# Values estimated by a neural network for materials that may not exist

Crystal & Method & Result \\
\hline
monoclinic Cu$_{2}$SiS$_{3}$(010)/rhombohedral RhF$_{3}$(01$\bar{1}$2) interface, lattice match 2 & ML-r2SCAN+rVV10 with HSE06 band edges & VBO (Cu$_{2}$SiS$_{3}$ relative to RhF$_{3}$) 1.29 eV \\
tetragonal AlInP$_{2}$(112) [zincblende (110)]/monoclinic MgWO$_{4}$(110) interface & ML-r2SCAN+rVV10 with HSE06 band edges & VBO (AlInP$_{2}$ relative to MgWO$_{4}$) 3.38 eV \\
P3121 GeO2(10-10) on F-43m GaSb(111)A & ML-r2SCAN+rVV10 with HSE06 band edges & VBO (GeO$_{2}$ relative to GaSb) -3.81 eV \\
rhombohedral AlF$_{3}$(01$\bar{1}$2)/tetragonal Sr$_{2}$TiO$_{4}$(001) interface & ML-r2SCAN+rVV10 with HSE06 band edges & VBO (AlF$_{3}$ relative to Sr$_{2}$TiO$_{4}$) -6.83 eV \\
monoclinic HfO$_{2}$(10$\bar{1}$)/monoclinic TaON(100) interface & ML-r2SCAN+rVV10 with HSE06 band edges & VBO (HfO$_{2}$ relative to TaON) -0.59 eV \\
cubic BaZrO$_{3}$(110)/monoclinic Ba$_{2}$TiO$_{4}$(001) interface & ML-r2SCAN+rVV10 with HSE06 band edges & VBO (BaZrO$_{3}$ relative to Ba$_{2}$TiO$_{4}$) -0.16 eV \\
hexagonal BN(0001)/tetragonal BaTiO$_{3}$(100) interface & ML-r2SCAN+rVV10 with HSE06 band edges & VBO (BN relative to BaTiO$_{3}$) 0.59 eV \\
cubic BaZrO$_{3}$(110)/wolframite-type InNbO$_{4}$(110) interface & ML-r2SCAN+rVV10 with HSE06 band edges & VBO (BaZrO$_{3}$ relative to InNbO$_{4}$) 0.66 eV \\
P-3m1 SnSe2(0001) on Pm-3m CaTiO3(100) & ML-r2SCAN+rVV10 with HSE06 band edges & VBO (SnSe$_{2}$ relative to CaTiO$_{3}$) -0.02 eV \\
orthorhombic Pb$_{3}$O$_{4}$(110)/trigonal SrMg$_{2}$N$_{2}$(0001) interface & ML-r2SCAN+rVV10 with HSE06 band edges & VBO (Pb$_{3}$O$_{4}$ relative to SrMg$_{2}$N$_{2}$) -1.05 eV \\
hexagonal ZnO(11$\bar{2}$0)/cubic Ge(111) interface, lattice match 3 & ML-r2SCAN+rVV10 with HSE06 band edges & VBO (ZnO relative to Ge) -2.36 eV \\
cubic ZnTe(111)B/tetragonal AlGaAs$_{2}$(001) [zincblende (100)] interface & ML-r2SCAN+rVV10 with HSE06 band edges & VBO (ZnTe relative to AlGaAs$_{2}$) -0.12 eV \\
monoclinic SrGa$_{4}$O$_{7}$(100)/cubic SrS(100) interface & ML-r2SCAN+rVV10 with HSE06 band edges & VBO (SrGa$_{4}$O$_{7}$ relative to SrS) -1.18 eV \\
tetragonal Cu$_{2}$HgSiTe$_{4}$(001)/cubic ZnSe(100) interface & ML-r2SCAN+rVV10 with HSE06 band edges & VBO (Cu$_{2}$HgSiTe$_{4}$ relative to ZnSe) 0.26 eV \\
SiO$_{2}$(100) (I$\bar{4}$2d)/cuprite Cu$_{2}$O(110) interface & ML-r2SCAN+rVV10 with HSE06 band edges & VBO (SiO$_{2}$ relative to Cu$_{2}$O) -3.82 eV \\
Fm-3m CeO2(110) on R-3c AlF3(10-14) & ML-r2SCAN+rVV10 with HSE06 band edges & VBO (CeO$_{2}$ relative to AlF$_{3}$) 3.68 eV \\
tetragonal CaO$_{2}$(001)/monoclinic TaON(100) interface & ML-r2SCAN+rVV10 with HSE06 band edges & VBO (CaO$_{2}$ relative to TaON) 0.43 eV \\
orthorhombic Rb$_{2}$S$_{3}$(110)/cubic CdS(110) interface, lattice match 2 & ML-r2SCAN+rVV10 with HSE06 band edges & VBO (Rb$_{2}$S$_{3}$ relative to CdS) 0.97 eV \\
monoclinic Cu$_{2}$SnS$_{3}$(010)/monoclinic SrNb$_{2}$O$_{6}$(010) interface, lattice match 2 & ML-r2SCAN+rVV10 with HSE06 band edges & VBO (Cu$_{2}$SnS$_{3}$ relative to SrNb$_{2}$O$_{6}$) 2.98 eV \\
orthorhombic RbO(011)/tetragonal BaTiO$_{3}$(110) interface & ML-r2SCAN+rVV10 with HSE06 band edges & VBO (RbO relative to BaTiO$_{3}$) 2.32 eV \\
P-3m1 BaMg2Bi2(0001) on R-3m GeSb2Te4(0001) & ML-r2SCAN+rVV10 with HSE06 band edges & VBO (BaMg$_{2}$Bi$_{2}$ relative to GeSb$_{2}$Te$_{4}$) 0.77 eV \\
cubic NaCl(100)/rhombohedral CaPdF$_{6}$(11$\bar{2}$0) interface & ML-r2SCAN+rVV10 with HSE06 band edges & VBO (NaCl relative to CaPdF$_{6}$) 2.06 eV \\
tetragonal LaOF(100)/cubic SnTe(100) interface & ML-r2SCAN+rVV10 with HSE06 band edges & VBO (LaOF relative to SnTe) -3.60 eV \\
orthorhombic Rb$_{2}$ZnCl$_{4}$(001)/cubic Si(111) interface & ML-r2SCAN+rVV10 with HSE06 band edges & VBO (Rb$_{2}$ZnCl$_{4}$ relative to Si) -3.82 eV \\
orthorhombic CaTiO$_{3}$(001)/cubic InAs(110) interface & ML-r2SCAN+rVV10 with HSE06 band edges & VBO (CaTiO$_{3}$ relative to InAs) -3.20 eV \\
cubic Mg$_{3}$P$_{2}$(110)/orthorhombic Ca$_{3}$SiO(100) interface & ML-r2SCAN+rVV10 with HSE06 band edges & VBO (Mg$_{3}$P$_{2}$ relative to Ca$_{3}$SiO) -1.96 eV \\
cubic YNiBi(110)/orthorhombic GeSe(001) interface & ML-r2SCAN+rVV10 with HSE06 band edges & VBO (YNiBi relative to GeSe) 0.50 eV \\
monoclinic Cu$_{2}$GeS$_{3}$(010)/orthorhombic Bi$_{2}$GeO$_{5}$(100) interface & ML-r2SCAN+rVV10 with HSE06 band edges & VBO (Cu$_{2}$GeS$_{3}$ relative to Bi$_{2}$GeO$_{5}$) 2.58 eV \\
tetragonal Ca$_{4}$Sb$_{2}$O(001)/monoclinic Nb$_{2}$O$_{5}$(001) interface & ML-r2SCAN+rVV10 with HSE06 band edges & VBO (Ca$_{4}$Sb$_{2}$O relative to Nb$_{2}$O$_{5}$) 4.18 eV \\
monoclinic MgV$_{2}$O$_{6}$(001)/tetragonal SrS$_{2}$(100) interface, lattice match 4 & ML-r2SCAN+rVV10 with HSE06 band edges & VBO (MgV$_{2}$O$_{6}$ relative to SrS$_{2}$) -3.19 eV \\
monoclinic ZnV$_{2}$O$_{6}$(001)/antifluorite Be$_{2}$C(111) interface & ML-r2SCAN+rVV10 with HSE06 band edges & VBO (ZnV$_{2}$O$_{6}$ relative to Be$_{2}$C) -3.09 eV \\
hexagonal YSF(0001)/orthorhombic GeSe(100) interface & ML-r2SCAN+rVV10 with HSE06 band edges & VBO (YSF relative to GeSe) -1.80 eV \\